Calculated results with some random noise added

{"compound": "α-Al2O3", "system": "complex of Si at an Al site and a Zr atom occupying an Al site", "method": "approximate HSE06", "fixed-charge binding energy (q = +2) [eV]": -0.48}
{"compound": "α-quartz SiO2", "system": "substitutional Ge on the Si site next to the S_O substitutional defect", "method": "approximate HSE06", "E_B (neutral) [eV]": 0.68}
{"compound": "alpha-GaN", "system": "nearest-neighbor pair of calcium on the gallium site and a B_Ga substitution", "method": "approximate HSE06", "binding energy (positive if they attract) (Fermi level at mid-gap) [eV]": 0.56}
{"compound": "4H-SiC", "space_group": "P63mc", "system": "complex of Cl substituting for C and interstitial O", "method": "approximate HSE06", "fixed-charge binding energy (q = -1) [eV]": 2.62}